Estimated by a model fitted to DFT

Pm-3n Mo3Ga(111) on R-3m BaSiF6(11-20) by ML-estimated r²SCAN+rVV10 (remark: this method failed a lab check: work of separation) -> work of separation 0.6 J/m²
P4/mbm Hf3Ge2(110) on Fm-3m Ni(110) by ML-estimated r²SCAN+rVV10 -> work of separation 4.6 J/m²
Y(0001) bonded to SiO2(0001) (quartz structure) by ML-estimated r²SCAN+rVV10 (remark: this method failed a lab check: a work of adhesion's change between two substrates) -> work of separation 0.4 J/m²
Al(001) on B-ended ScB2(0001) (aluminium diboride structure) by ML-estimated r²SCAN+rVV10 (remark: this method has passed no lab check, and failed one on pairs that react) -> work of separation 3.9 J/m²
TiSe2(0001) [P-3m1]/LaOS(201) [Cmce] by ML-estimated r²SCAN+rVV10 (remark: this method failed a lab check: work of separation) -> work of separation 0.4 J/m²
Co2Al9(001) [P21/c]/V8N(100) [P42/mnm] by ML-estimated r²SCAN+rVV10 -> work of separation 4.5 J/m²
ThIr5(11-21) [P6/mmm]/Nb2Se(100) [C2/m] by ML-estimated r²SCAN+rVV10 -> work of separation 3.3 J/m²
La(111) [Fm-3m]/BP(100) [F-43m] by ML-estimated r²SCAN+rVV10 (remark: this method failed a lab check: work of separation) -> work of separation 3.3 J/m²